Output of a DFT surrogate for materials that may not exist

monoclinic CuNbP2O8 (P21/m), at T = 300 K; ML-DFT-r2SCAN; anharmonic phonon line width in % of frequency (heat-capacity-weighted average): 2.4
BaCaFeGaO5 (C2), at 300 K; ML-r2SCAN+U; anharmonic phonon line width in % of frequency (heat-capacity-weighted average): 3.8
monoclinic BaGeS2 (P21/c), at T = 300 K; ML-r2SCAN+rVV10; anharmonic phonon line width in % of frequency (heat-capacity-weighted average): 3.5
RbSmTe2 (R-3m), at 300 K; ML-r2SCAN+rVV10; anharmonic phonon line width in % of frequency (heat-capacity-weighted average): 1.4
monoclinic RuCaF6 (C2), at T = 300 K; ML-DFT-r2SCAN; anharmonic phonon line width in % of frequency (heat-capacity-weighted average): 6.8
rhombohedral ZrHg4Se6 (R-3c), at T = 300 K; ML-r2SCAN+rVV10; anharmonic phonon line width in % of frequency (heat-capacity-weighted average): 6.1
CaV3O5 (Cmcm), at 300 K; ML-r2SCAN+U; anharmonic phonon line width in % of frequency (heat-capacity-weighted average): 1.3
triclinic V10Tl6Cs9Cl45 (P-1), at T = 300 K; ML-r2SCAN+U+rVV10; anharmonic phonon line width in % of frequency (heat-capacity-weighted average): 6.1
FeCdSe2 (P-4m2), at 300 K; ML-r2SCAN+rVV10; anharmonic phonon line width in % of frequency (heat-capacity-weighted average): 1.7
monoclinic PtHgSr2O6 (P21/c), at T = 300 K; ML-DFT-r2SCAN; anharmonic phonon line width in % of frequency (heat-capacity-weighted average): 3.6
triclinic Cu2AlZrMgCe3Se10 (P-1), at T = 300 K; ML-DFT-r2SCAN; anharmonic phonon line width in % of frequency (heat-capacity-weighted average): 3.9
Be3Al2Ge3As8 (I-43m), at 300 K; ML-DFT-r2SCAN; anharmonic phonon line width in % of frequency (heat-capacity-weighted average): 0.3